Within ML-r2SCAN+U, TlCrO2 [R-3m] is found to have a m* of holes parallel to the (001) plane of 0.67 m₀.

Within ML-r2SCAN+rVV10, rhombohedral Y2Ba9Si6O24 [R-3] is found to have a m* of holes parallel to the (001) plane of 15.7 m₀.

rhombohedral Al3AgK2F12 [R-3m] was studied in ML-r²SCAN, where its m* of holes parallel to the (001) plane equals 31 m₀.

Within ML-r2SCAN+rVV10, Sb2Te3 [R-3c] is found to have a m* of holes parallel to the (001) plane of 0.173 m₀.

hexagonal Rb2Pb3C3O9F2 [P63/mmc] was studied in ML-r2SCAN+rVV10, where its m* of holes parallel to the (001) plane equals 1.60 m₀.

Within ML-r2SCAN+rVV10, rhombohedral Ag3Rb3Sb2 [R-3m] is found to have a m* of holes parallel to the (001) plane of 1.17 m₀.

Rb6Mn5Ge2Te3O24 [R3] was studied in ML-r²SCAN, where its m* of holes parallel to the (001) plane equals 14.2 m₀.

Within ML-r²SCAN, tetragonal Os4Zn2Mg4Lu2O15 [I-42d] is found to have a m* of holes parallel to the (001) plane of 4.5 m₀.

Within ML-r²SCAN, tetragonal ScCsO2 [I-42d] is found to have a m* of holes parallel to the (001) plane of 3.2 m₀.

trigonal ScMgRbF6 [P-31c] was studied in ML-r2SCAN+rVV10, where its m* of holes parallel to the (001) plane equals 26.7 m₀.

Within ML-r²SCAN, Rb4Y3NpS8 [R-3m] is found to have a m* of holes parallel to the (001) plane of 1.90 m₀.

trigonal HgCoSrF6 [P-31c] was studied in ML-r²SCAN, where its m* of holes parallel to the (001) plane equals 23.3 m₀.

rhombohedral NaAsS2 [R-3] was studied in ML-r²SCAN, where its m* of holes parallel to the (001) plane equals 2.98 m₀.

Within ML-r²SCAN, rhombohedral CdGaO3 [R3] is found to have a m* of holes parallel to the (001) plane of 4.3 m₀.

Within ML-r²SCAN, CsRbSrSiTe4 [I-42m] is found to have a m* of holes parallel to the (001) plane of 0.98 m₀.

Within ML-r2SCAN+rVV10, rhombohedral Ag2Tl2B4C3N3Cl19 [R-3] is found to have a m* of holes parallel to the (001) plane of 8.0 m₀.

tetragonal Bi2TbO4Br [P4/mmm] was studied in ML-r²SCAN, where its m* of holes parallel to the (001) plane equals 0.94 m₀.

Within ML-r²SCAN, tetragonal BeMgGe2N4 [I-4] is found to have a m* of holes parallel to the (001) plane of 1.36 m₀.

rhombohedral VBi2AgO6 [R3] was studied in ML-r²SCAN, where its m* of holes parallel to the (001) plane equals 2.53 m₀.

Within ML-r²SCAN, tetragonal MoTi3La4O15 [P4/nmm] is found to have a m* of holes parallel to the (001) plane of 2.34 m₀.

Within ML-r2SCAN+U, tetragonal CoTlNa2O4 [I-42m] is found to have a m* of holes parallel to the (001) plane of 3.5 m₀.

NdCrSeO6 [P-31c] was studied in ML-r2SCAN+U, where its m* of holes parallel to the (001) plane equals 7.0 m₀.

Within ML-r2SCAN+rVV10, rhombohedral La2Sr3Se6 [R3] is found to have a m* of holes parallel to the (001) plane of 1.59 m₀.

Within ML-r2SCAN+U, trigonal CoMgSeO6 [P312] is found to have a m* of holes parallel to the (001) plane of 4.5 m₀.